Machine-learning estimates, not calculations

Formula; Functional; Remark; Interfacial work of separation [J/m²]
P3121 IrGe4(0001) on P-6m2 WC(10-11); ML-predicted r2SCAN+rVV10; -; 3.44
Nb₃Pt(111)/PdCoO₂(011̄5); ML-predicted r2SCAN+rVV10; -; 4.42
YVO₄(110)/SrCaSn(100); ML-predicted r2SCAN+rVV10; -; 0.92
NbSe₂(0001)/KYS₂(101̄4); ML-predicted r2SCAN+rVV10; this method failed a lab check: work of separation; 0.41
TaS₂(0001)/Ba₃V₂O₈(0001); ML-predicted r2SCAN+rVV10; this method failed a lab check: work of separation; 0.39
TaAs(001)/rhombohedral Al₂O₃(0001); ML-predicted r2SCAN+rVV10; this method failed a lab check: work of separation; 1.52
KNdTe₂(0001)/BaI₂(001); ML-predicted r2SCAN+rVV10; -; 0.33
Al(111)/Ba₂OTe(001); ML-predicted r2SCAN+rVV10; this method failed a lab check: work of separation; 0.5
rhombohedral GeTe(112̄0)/Sr₂Nb₂O₇(010); ML-predicted r2SCAN+rVV10; -; 0.35
Pbcn MgTe2O5(001) on Fm-3m MnS(100); ML-predicted r2SCAN+rVV10; -; 0.59
V₂AlC(0001)/Ni₃Si(111); ML-predicted r2SCAN+rVV10; -; 5.5
PtIn₂(110)/ThNi₂(101̄0); ML-predicted r2SCAN+rVV10; -; 2.87